Surrogate-model predictions

monoclinic ZrO2, substitutional Na on the Zr site next to the Fe interstitial by ML-estimated HSE06 -> binding energy associated with Na_Zr(-3) + Fe_i(+3) → Na_Zr–Fe_i(0) 2.93 eV
HfZrO4 (Pc), I on O's site next to interstitial Cu, an ordered alloy by ML-HSE06 -> complex binding energy, I_O(+1) + Cu_i(-1) → I_O–Cu_i(0) 0.89 eV
zinc-blende CdTe, one Cr atom in an interstitial position immediately neighbouring the I-on-Te substitution by estimated HSE06 -> equilibrium binding energy at the conduction band's bottom 0.23 eV
ZB GaAs, Ca atom occupying a Ga site paired with a H interstitial by ML-HSE06 -> binding energy at E_F = the conduction band's bottom -0.09 eV